Machine-learning estimates, not calculations

surrogate r2SCAN+rVV10 predicts that a film of α-Al(110) on hexagonal NbAu2(10-10) has an ideal work of separation of 3.86 J/m².
surrogate r2SCAN+rVV10 gives a film of tetragonal MoSi2(101) on cubic TaN(100) an ideal work of separation of 2.8 J/m².
surrogate r2SCAN+rVV10 predicts that a film of cubic CuI(100) on stannite-type Cu2CdGeTe4(001) has an ideal work of separation of 0.77 J/m².
surrogate r2SCAN+rVV10 gives a film of monoclinic PbTi3O7(001) on rhombohedral KErS2(0001) an ideal work of separation of 0.9 J/m².